ML estimates (not calculations)

| Crystal | Space group | Functional | Effective hole mass [m_e] |
|---|---|---|---|
| monoclinic Ca3CdSbI7 | C2/m | ML-r2SCAN+rVV10 | 1.04 |
| Tl2BaV2O7 | Cm | ML-r2SCAN+rVV10 | 2.38 |
| SnTe2 | C2/c | ML-r2SCAN | 0.58 |
| CsKAgPO4 | Pnma | ML-r2SCAN | 3.6 |